Machine-learning estimates for materials that may not exist

Q: What does ML-r2SCAN give for LaMgCu (space group Imma)?
A: The interband ε2 (0.75 eV) is 57.

Q: What does ML-r2SCAN give for Ba2CuAl (space group Amm2)?
A: The interband ε2 (0.75 eV) is 28.6.